Estimates from a network trained on simulations for real and hypothetical materials:

## GaCrCl₂F (P4/mmm)
ML-r²SCAN+U results
estimated bandgap energy: 0.2 eV